La2YPuSe3 (P4/nmm, #129) | ML-r2SCAN+rVV10 | universal anisotropy index A^U 1.4
Ca3Be2Sb4 (C2/m) | ML-r2SCAN+rVV10 | universal anisotropy index A^U 0.7
MnV3S8 (P63mc) | ML-r2SCAN+rVV10 | universal anisotropy index A^U 0.4
Sr4Rh2ZrO9 (P321) | ML-r2SCAN meta-GGA | universal anisotropy index A^U 0.4
Ca3C3Se (P1) | ML-r2SCAN meta-GGA | universal anisotropy index A^U 1.9
TiMnGe (Pnma, #62) | ML-r2SCAN meta-GGA | universal anisotropy index A^U 0.5
NbPd2Au6 (C2/m, #12) | ML-r2SCAN meta-GGA | universal anisotropy index A^U 0.9
YAsF8 (P21/m) | ML-r2SCAN meta-GGA | universal anisotropy index A^U 2.2
Y4Co3CuH12Rh (R-3m, #166) | ML-r2SCAN meta-GGA | universal anisotropy index A^U 0.24
BaInSiH (P3m1) | ML-r2SCAN meta-GGA | universal anisotropy index A^U 0.4
Sc2In3Co2Cu2Pt (I-4m2) | ML-r2SCAN meta-GGA | universal anisotropy index A^U 0.7
Sr2PtZn3 (Pmm2, #25) | ML-r2SCAN meta-GGA | universal anisotropy index A^U 0.3
InZrSe2 (P-3m1, #164) | ML-r2SCAN+rVV10 | universal anisotropy index A^U 2.0
Y5ZrCo6 (Cmmm, #65) | ML-r2SCAN meta-GGA | universal anisotropy index A^U 0.03
HoSc2Ga5NiPd (P-3m1) | ML-r2SCAN meta-GGA | universal anisotropy index A^U 0.3
Mg2Rh2Al (P4/mbm, #127) | ML-r2SCAN meta-GGA | universal anisotropy index A^U 0.6
CsSnBrF2 (Cm, #8) | ML-r2SCAN+rVV10 | universal anisotropy index A^U 2.2
SrYNi4Si4 (P4mm, #99) | ML-r2SCAN meta-GGA | universal anisotropy index A^U 0.4
W5Mn (Cmmm, #65) | ML-r2SCAN meta-GGA | universal anisotropy index A^U 0.14
Nb3S5 (P42/n, #86) | ML-r2SCAN meta-GGA | universal anisotropy index A^U 0.5
ZnCr3(PO4)6 (P1, #1) | ML-r2SCAN+U | universal anisotropy index A^U 0.7
VHf6Co (P4/mmm, #123) | ML-r2SCAN meta-GGA | universal anisotropy index A^U 0.23
MnV2Fe2Co2Pt (Immm, #71) | ML-r2SCAN meta-GGA | universal anisotropy index A^U 0.9
V6PdAl (Pm-3, #200) | ML-r2SCAN meta-GGA | universal anisotropy index A^U 0.23
FePt3Zn2 (P4/mmm) | ML-r2SCAN meta-GGA | universal anisotropy index A^U 0.7
Ti4Ge9Pt2 (R-3c) | ML-r2SCAN+rVV10 | universal anisotropy index A^U 0.19
Y2Pt6B (Fm-3m) | ML-r2SCAN meta-GGA | universal anisotropy index A^U 3
SrY3Ga8 (R3m, #160) | ML-r2SCAN meta-GGA | universal anisotropy index A^U 0.11
Ba2(Te2O5)(TeO3) (P-1, #2) | ML-r2SCAN meta-GGA | universal anisotropy index A^U 2.7
Rh2In2Ge (P-3m1, #164) | ML-r2SCAN meta-GGA | universal anisotropy index A^U 0.21
Ba2MgO2I2 (R3m, #160) | ML-r2SCAN meta-GGA | universal anisotropy index A^U 0.9
Ag2BeSnS4 (I-42m) | ML-r2SCAN+rVV10 | universal anisotropy index A^U 1.0